Calculated results with some random noise added

approximate HSE06 predicts that the complex formed by a nitrogen dopant on an oxygen site and an yttrium dopant on a zirconium site (NO–YZr) in hafnium zirconium oxide (HfZrO4) (No. 7) (an ordered alloy) (remark: the host may rearrange around N_O–Y_Zr(+6); N_O–Y_Zr(+6) may not be converged; the host may rearrange around N_O–Y_Zr(+4); N_O–Y_Zr(+4) may not be converged) has a (4+/6+) defect level above the top of the valence band of 0.49 eV.
approximate HSE06 gives the complex formed by a carbon dopant on an oxygen site and an interstitial hydrogen atom (C_O–H_i) in monoclinic HfO2 (No. 14) a (3−/−) defect level above the top of the valence band of 4.51 eV.
approximate HSE06 predicts that the complex formed by a nitrogen dopant on an oxygen site and a vacancy on the gallium sublattice (NO–VGa) in monoclinic Ga2O3 (remark: N_O–v_Ga can rearrange into a lower defect; v_Ga can rearrange into a lower defect) has a binding energy of the complex ((N_O–V_Ga)^3- from N_O^0 + V_Ga^3-, > 0 is attractive) of -0.47 eV.
approximate HSE06 predicts that the complex formed by a beryllium dopant on an aluminum site and a silicon dopant on an aluminum site (BeAl–SiAl) in 2H-AlN (remark: at or just beyond a band edge in HSE06) has a (2−/0) defect level above the top of the valence band of 5.87 eV.
approximate HSE06 gives the complex formed by a vacancy on the germanium sublattice and a vacancy on the oxygen sublattice (VGe–VO) in rutile GeO2 (remark: v_Ge–v_O can rearrange into a lower defect; v_Ge(-4) may not be converged; v_Ge can rearrange into a lower defect) a binding energy of the complex (Fermi level at the conduction band minimum, > 0 is attractive) of 2.04 eV.
approximate HSE06 gives the complex formed by a nitrogen dopant on an oxygen site and a vacancy on the zinc sublattice (NO–VZn) in indium gallium zinc oxide (InGaZnO4) (No. 10) (an ordered alloy) (remark: the host may rearrange around N_O–v_Zn(+1); N_O–v_Zn can rearrange into a lower defect; the host may rearrange around v_Zn(+1); a lower state of v_Zn(+1) may be missing) a binding energy of the complex ((N_O–V_Zn)^+ from N_O^0 + V_Zn^+, > 0 is attractive) of 3 eV.